formula, symmetry, system, functional, result
Gd2Hf3(1 1 4) surface, Cmcm, -, an ML model of the study of adsorption in HSE06 (starting from r2SCAN's structures), OH adsorption energy (HSE06) -2.48 eV
VTi2Pd4(1 1 2) surface, Immm, -, ML-r2SCAN, adsorption energy of H2O calculated with the r²SCAN functional -0.92 eV
Ag3SbSe4, P-43m, (110) surface, "ML-BEEF-vdW, on RPBE's structures", BEEF-vdW-computed energy of adsorption for CO -0.23 eV
Cu3Te2(10-11) surface, R32, -, ML-RPBE, RPBE adsorption energy of H 0.52 eV
CaSi2(01-11) surface, P-3m1, -, an ML model of the study of adsorption in HSE06 (starting from r2SCAN's structures), OH adsorption energy (HSE06) -1.39 eV
ZrSc3Ni3AsPd(11-21) surface, P-62m, -, ML-RPBE, RPBE adsorption energy of S -2.80 eV
Au2Cd(0 0 1) surface, Cmcm, -, ML-RPBE, RPBE adsorption energy of O 2.20 eV
Sb3AsTe6(0 0 1) surface, Cm, -, an ML model of the study of adsorption in HSE06 (starting from r2SCAN's structures), OH adsorption energy (HSE06) 1.09 eV
WCo3(0001) surface, P63/mmc, -, ML-RPBE, RPBE adsorption energy of H -0.66 eV
La4Ni4Cd(1 0 1) surface, I4/mmm, -, ML-RPBE, RPBE adsorption energy of C 1.85 eV
HfZn2Ge2(0 1 1) surface, Cmcm, -, ML-RPBE, RPBE adsorption energy of O -0.64 eV
ErFeSn(11-21) surface, P-62m, -, ML-RPBE, RPBE adsorption energy of O -2.25 eV
Ti2Mn5Al3, R-3m, (10-110) surface, ML-r2SCAN, ΔE_F* (r2SCAN) -2.10 eV
MnCoPtSn, P4/nmm, (111) surface, ML-RPBE, RPBE adsorption energy of H -0.41 eV
Hf2CoSc(1 1 0) surface, Fm-3m, -, an ML model of the study of adsorption in HSE06+D4 (starting from r2SCAN's structures), ΔE_ads(OH) at the HSE06-D4 level -2.63 eV
SrCaSc4O8(0 0 1) surface, Pc, -, an ML model of the study of adsorption in HSE06 (starting from r2SCAN's structures), O adsorption energy (HSE06) 2.23 eV
Cu2CdAlSi4(1 1 4) surface, I-4, -, ML-RPBE, RPBE adsorption energy of Cl -1.13 eV
LiNd(SO4)2(0 1 0) surface, P-1, -, an ML model of the study of adsorption in HSE06 (starting from r2SCAN's structures), H2O adsorption energy (HSE06) -0.88 eV
YVCrReB3, Pmmn, (102) surface, ML-RPBE, RPBE adsorption energy of C 0.98 eV
Nb3Rh2(0 0 1) surface, I4/mmm, -, ML-RPBE, RPBE adsorption energy of N -1.30 eV
BeZnGa2As2Te2(1 1 1) surface, P2, -, ML-r2SCAN, ΔE_H* (r2SCAN) 0.44 eV
Ti5PtSb3, P63/mcm, (10-12) surface, ML-RPBE, RPBE adsorption energy of O -2.56 eV
RuCd(1 1 0) surface, Pm-3m, -, an ML model of the study of adsorption in HSE06+D4 (starting from r2SCAN+rVV10's structures), HSE06+D4 adsorption energy of sulfur -2.17 eV
Fe13Si3(1 1 1) surface, Amm2, -, "ML-BEEF-vdW, on RPBE's structures", BEEF-vdW-computed energy of adsorption for OH -0.87 eV
Sr7Ge6(1 0 0) surface, Pnma, -, ML-RPBE, RPBE adsorption energy of S -2.42 eV
RbIrO2(02-21) surface, R-3m, -, an ML model of the study of adsorption in HSE06+D4 (starting from r2SCAN's structures), ΔE_ads(CO) at the HSE06-D4 level -2.39 eV
Ca3PdPt2(0 1 0) surface, Cmmm, -, an ML model of the study of adsorption in HSE06+D4 (starting from r2SCAN's structures), HSE06+D4 adsorption energy of hydrogen -0.77 eV
Tl2Mn2Se7(1 1 1) surface, Fd-3m, -, ML-RPBE, E_ads of OOH (RPBE) 4.00 eV
melilite-type Y2Be2SiO7(0 0 1) surface, -, -, ML-RPBE, E_ads of CO (RPBE) -0.41 eV
V6CoGe(1 0 0) surface, Pm-3, -, ML-RPBE, RPBE adsorption energy of C 0.68 eV
TaAl2(0 1 1) surface, Fddd, -, ML-r2SCAN, ΔE_O* (r2SCAN) -1.97 eV
Ag2MgGeTe3Se(1 0 0) surface, Cm, -, an ML model of the study of adsorption in HSE06 (starting from r2SCAN+rVV10's structures), O adsorption energy (HSE06) 1.04 eV